F-43m BP(110) on R-3c Ga2O3(01-12); ML-r2SCAN+rVV10 (remark: this method failed a lab check); work of separation: 2.1 J/m²
I-42m Cu2CdGeTe4(001) on a P4/mmm TlAlF4(001) substrate; ML-r2SCAN+rVV10 (remark: this method failed a lab check); work of separation: 0.3 J/m²
Pbcn W2C(010) on a Pa-3 CuS2(100) substrate, fit 2; ML-r2SCAN+rVV10 (remark: this method failed a lab check); work of separation: 3.4 J/m²
I-42m Zr3GeO8(001) on a F-43m InAs(110) substrate; ML-r2SCAN+rVV10 (remark: this method failed a lab check); work of separation: 0.6 J/m²
R-3m NaTmS2(0001) on a P63/mmc MoSe2(0001) substrate; ML-r2SCAN+rVV10 (remark: this method failed a lab check); work of separation: 0.3 J/m²
Fm-3m NaBr(100) on a Pmc21 ScAlN2(010) [wurtzite (10-10)] substrate; ML-r2SCAN+rVV10 (remark: this method failed a lab check); work of separation: 0.8 J/m²
I-42d ZnCN2(110) on Fm-3m Fe3Al(110); ML-r2SCAN+rVV10 (remark: this method failed a lab check); work of separation: 1.4 J/m²
P63/mmc Mg(0001) on a Fm-3m Mg2Ge(111) substrate; ML-r2SCAN+rVV10 (remark: this method failed a lab check); work of separation: 0.7 J/m²
P-3m1 HfS2(0001) on a Pmn21 Cu2CdGeS4(010) substrate; ML-r2SCAN+rVV10 (remark: this method failed a lab check); work of separation: 0.3 J/m²
P6/mmm NdGa2(0001) on a P63/mmc Co(10-10) substrate; ML-r2SCAN+rVV10 (remark: this method failed a lab check); work of separation: 3.4 J/m²
F-43m InAs(110) on a Pna21 ZnSiN2(010) substrate; ML-r2SCAN+rVV10 (remark: this method failed a lab check); work of separation: 0.9 J/m²
R-3m NaScO2(10-14) on a F-43m AlSb(100) substrate; ML-r2SCAN+rVV10 (remark: this method failed a lab check); work of separation: 0.9 J/m²